Machine-learning estimates, not calculations

When a Be_Ti substitution paired with Sr replacing a Ti atom in rutile (TiO2) is calculated with ML-predicted HSE06, the energy gain upon Be_Ti(-2) + Sr_Ti(0) → Be_Ti–Sr_Ti(-2) is 1.2 eV. We ran ML-estimated HSE06 on Si on In's site next to Ti on Zn's site in InGaZnO4 (P2/m) (an ordered alloy) and found that its binding energy with pair and constituents neutral is -0.32 eV. When the Be interstitial as a nearest neighbour of an extra F atom between lattice sites in wurtzite GaN (P63mc) is calculated with ML-predicted HSE06, the energy released by the reaction Be_i(+2) + F_i(-1) → Be_i–F_i(+1) is 1.62 eV. We ran estimated HSE06 on Ga replacing a Si atom beside a F atom occupying a Si site in diamond cubic Si (Fd-3m) and found that its binding energy when E_F lies at the conduction band's bottom is 0.85 eV. We ran estimated HSE06 on Al on Zr's site next to interstitial Zr in monoclinic ZrO2 and found that its binding energy (positive if they attract) (between neutral defects) is 4.84 eV. We ran ML-predicted HSE06 on a complex of Sc on the Mg site and a Fe atom at an interstitial site in rock-salt MgO and found that its binding energy (positive if they attract) (Sc_Mg(+1) + Fe_i(+2) → Sc_Mg–Fe_i(+3)) is -0.94 eV. When a single W atom replacing Ga as a nearest neighbour of Ca substituting for Ga in CuAu-type InGaAs2 (an ordered alloy) is calculated with estimated HSE06, the binding energy associated with Ca_Ga(-1) + W_Ga(+2) → Ca_Ga–W_Ga(+1) is 0.51 eV. We ran surrogate HSE06 on the 1NN complex of Sc substituting for Si with P on the Si sublattice in α-quartz SiO2 (P3221) and found that its binding energy (positive if they attract) (P_Si(+1) + Sc_Si(0) → P_Si–Sc_Si(+1)) is 0.69 eV. When a complex of C in place of one N atom and In at a Si site in β-Si3N4 is calculated with ML-estimated HSE06, the pair binding energy for a Fermi level at mid-gap is -0.84 eV. When a single O vacancy with an interstitial C atom as its nearest neighbour in θ-Al2O3 is calculated with surrogate HSE06, the fixed-charge binding energy for v_O(0) + C_i(-1) → v_O–C_i(-1) is 1.91 eV. When the B_Zr-Ti_Zr pair in Hf0.5Zr0.5O2 in hafnia's polar orthorhombic form, with Hf and Zr in alternate (001) planes is calculated with ML-predicted HSE06, the pair binding energy for a Fermi level at mid-gap is 0.33 eV. We ran estimated HSE06 on the F_C-Sn_C complex in diamond (C) and found that its pair binding energy for a Fermi level at the conduction band's bottom is 5.1 eV.